# Surrogate-model predictions (not simulated directly)

We ran an ML model of a dielectric-dependent hybrid with spin–orbit coupling on the junction between KNbO3 and K0.5Ag0.5NbO3, strained to SrZr0.5Hf0.5O3 (001) (remark: this method failed a lab check) and found that its valence band offset of KNbO3 with respect to K0.5Ag0.5NbO3 is -0.1 eV.
We ran an ML model of a dielectric-dependent hybrid with spin–orbit coupling on Sr0.5Ca0.5HfO3/Ba0.5Ca0.5Sn0.25Ge0.75O3 on KNbO3(001) (remark: this method failed a lab check) and found that its valence band offset of Sr0.5Ca0.5HfO3 with respect to Ba0.5Ca0.5Sn0.25Ge0.75O3 is -0.2 eV.
When the junction between La0.5Y0.5InO3 and KTaO3, strained to BaTiO3 (001) is calculated with an ML model of a dielectric-dependent hybrid with spin–orbit coupling (remark: this method failed a lab check), the valence band offset of La0.5Y0.5InO3 with respect to KTaO3 is 0.2 eV.
When the junction between PbHfO3 and K0.5Na0.5Ta0.5Nb0.5O3, strained to PbHfO3 (001) is calculated with an ML model of a dielectric-dependent hybrid with spin–orbit coupling (remark: this method failed a lab check), the valence band offset of PbHfO3 with respect to K0.5Na0.5Ta0.5Nb0.5O3 is 0.6 eV.
We ran an ML model of a dielectric-dependent hybrid with spin–orbit coupling on β-AlIn0.5Ga0.5O3/β-In0.25Ga1.75O3 on β-Al1.5In0.5O3(−201) (remark: this method failed a lab check) and found that its valence band offset of β-AlIn0.5Ga0.5O3 with respect to β-In0.25Ga1.75O3 is 0.1 eV.
When β-Al0.25In0.5Ga1.25O3/β-Al0.75In0.5Ga0.75O3 on β-Ga2O3(010) is calculated with an ML model of a dielectric-dependent hybrid with spin–orbit coupling (remark: this method failed a lab check), the valence band offset of β-Al0.25In0.5Ga1.25O3 with respect to β-Al0.75In0.5Ga0.75O3 is 0.1 eV.
We ran an ML model of a dielectric-dependent hybrid with spin–orbit coupling on the junction between NaNbO3 and KTaO3, strained to SrHfO3 (001) (remark: this method failed a lab check) and found that its valence band offset of NaNbO3 with respect to KTaO3 is 0.2 eV.
We ran an ML model of a dielectric-dependent hybrid with spin–orbit coupling on the junction between PbZr0.75Ti0.25O3 and KNb0.5Sb0.5O3, strained to Y0.5Bi0.5ScO3 (001) (remark: this method failed a lab check) and found that its valence band offset of PbZr0.75Ti0.25O3 with respect to KNb0.5Sb0.5O3 is 1.3 eV.
When YInO3/LaAlO3 on Sr0.5Pb0.5Zr0.75Ge0.25O3(001) is calculated with an ML model of a dielectric-dependent hybrid with spin–orbit coupling (remark: this method failed a lab check), the valence band offset of YInO3 with respect to LaAlO3 is 0.0 eV.
We ran an ML model of a dielectric-dependent hybrid with spin–orbit coupling on the junction between Sr0.5Pb0.5ZrO3 and YGaO3, strained to SrTiO3 (001) (remark: this method failed a lab check) and found that its valence band offset of Sr0.5Pb0.5ZrO3 with respect to YGaO3 is 1.1 eV.
We ran an ML model of a dielectric-dependent hybrid with spin–orbit coupling on the junction between β-Al1.25In0.25Ga0.5O3 and β-Al0.75In0.25GaO3, strained to β-Ga2O3 (001) (remark: this method failed a lab check) and found that its valence band offset of β-Al1.25In0.25Ga0.5O3 with respect to β-Al0.75In0.25GaO3 is -0.2 eV.
When the junction between LaGa0.5Lu0.5O3 and SrHf0.75Sn0.25O3, strained to SrHf0.75Sn0.25O3 (001) is calculated with an ML model of a dielectric-dependent hybrid with spin–orbit coupling (remark: this method failed a lab check), the valence band offset of LaGa0.5Lu0.5O3 with respect to SrHf0.75Sn0.25O3 is 0.8 eV.
We ran an ML model of a dielectric-dependent hybrid with spin–orbit coupling on the junction between Ba0.5Pb0.5Hf0.75Ge0.25O3 and SrTiO3, strained to AgNbO3 (001) (remark: this method failed a lab check) and found that its valence band offset of Ba0.5Pb0.5Hf0.75Ge0.25O3 with respect to SrTiO3 is 0.3 eV.
When the junction between Ba0.5Pb0.5SnO3 and Sr0.5Pb0.5HfO3, strained to PrScO3 (001) is calculated with an ML model of a dielectric-dependent hybrid with spin–orbit coupling (remark: this method failed a lab check), the valence band offset of Ba0.5Pb0.5SnO3 with respect to Sr0.5Pb0.5HfO3 is -0.8 eV.
We ran an ML model of a dielectric-dependent hybrid with spin–orbit coupling on the junction between β-In0.25Ga1.75O3 and β-Al1.5In0.5O3, strained to β-Ga2O3 (001) (remark: this method failed a lab check) and found that its valence band offset of β-In0.25Ga1.75O3 with respect to β-Al1.5In0.5O3 is 0.3 eV.
We ran an ML model of a dielectric-dependent hybrid with spin–orbit coupling on the junction between β-Al0.75In0.25GaO3 and β-Al0.5In0.5GaO3, strained to β-Ga2O3 (010) (remark: this method failed a lab check) and found that its valence band offset of β-Al0.75In0.25GaO3 with respect to β-Al0.5In0.5GaO3 is -0.2 eV.
When BaTiO3/NaSbO3 on KTaO3(001) is calculated with an ML model of a dielectric-dependent hybrid with spin–orbit coupling (remark: this method failed a lab check), the valence band offset of BaTiO3 with respect to NaSbO3 is 0.8 eV.
When La0.5Y0.5Al0.5Sc0.5O3/Ba0.5Ca0.5Sn0.25Ge0.75O3 on LaAl0.75Sc0.25O3(001) is calculated with an ML model of a dielectric-dependent hybrid with spin–orbit coupling (remark: this method failed a lab check), the valence band offset of La0.5Y0.5Al0.5Sc0.5O3 with respect to Ba0.5Ca0.5Sn0.25Ge0.75O3 is 0.3 eV.
We ran an ML model of a dielectric-dependent hybrid with spin–orbit coupling on KTaO3/Ca0.5Pb0.5SnO3 on SrZrO3(001) (remark: this method failed a lab check) and found that its valence band offset of KTaO3 with respect to Ca0.5Pb0.5SnO3 is -0.4 eV.
When the junction between K0.5Na0.5NbO3 and LaAl0.5Y0.5O3, strained to La0.5Y0.5ScO3 (001) is calculated with an ML model of a dielectric-dependent hybrid with spin–orbit coupling (remark: this method failed a lab check), the valence band offset of K0.5Na0.5NbO3 with respect to LaAl0.5Y0.5O3 is 0.3 eV.
When the junction between β-Al0.75Ga1.25O3 and β-Al1.5In0.25Ga0.25O3, strained to β-AlIn0.25Ga0.75O3 (−201) is calculated with an ML model of a dielectric-dependent hybrid with spin–orbit coupling (remark: this method failed a lab check), the valence band offset of β-Al0.75Ga1.25O3 with respect to β-Al1.5In0.25Ga0.25O3 is 0.1 eV.
When the junction between Ca0.5Pb0.5Zr0.75Hf0.25O3 and BaGeO3, strained to SrTiO3 (001) is calculated with an ML model of a dielectric-dependent hybrid with spin–orbit coupling (remark: this method failed a lab check), the valence band offset of Ca0.5Pb0.5Zr0.75Hf0.25O3 with respect to BaGeO3 is 1.0 eV.
We ran an ML model of a dielectric-dependent hybrid with spin–orbit coupling on the junction between β-Al0.75In0.5Ga0.75O3 and β-Ga2O3, strained to β-AlGaO3 (010) (remark: this method failed a lab check) and found that its valence band offset of β-Al0.75In0.5Ga0.75O3 with respect to β-Ga2O3 is 0.1 eV.
When the junction between Ba0.5Sr0.5Hf0.75Ti0.25O3 and Sr0.5Pb0.5Hf0.5Ti0.5O3, strained to LSAT (001) is calculated with an ML model of a dielectric-dependent hybrid with spin–orbit coupling (remark: this method failed a lab check), the valence band offset of Ba0.5Sr0.5Hf0.75Ti0.25O3 with respect to Sr0.5Pb0.5Hf0.5Ti0.5O3 is -1.3 eV.